* I4/mmm TiAl3(112) on F-43m CdSe(110): ML-r2SCAN+rVV10 with HSE06 band edges (remark: this method failed a lab check) electron barrier height -0.3 eV
* 413 MAX phase AlTi4N3(0001)/rhombohedral gallium fluoride (10-14): ML-r2SCAN+rVV10 with HSE06 band edges (remark: this method failed a lab check) electron barrier height 1.0 eV
* cubic tantalum carbide (100)/hexagonal gallium nitride (10-10): ML-r2SCAN+rVV10 with HSE06 band edges (remark: this method failed a lab check) electron barrier height 1.1 eV
* orthorhombic Nb3B4(001)/Al6WO12(12-3-1) [R-3]: ML-r2SCAN+rVV10 with HSE06 band edges (remark: this method failed a lab check) electron barrier height 0.6 eV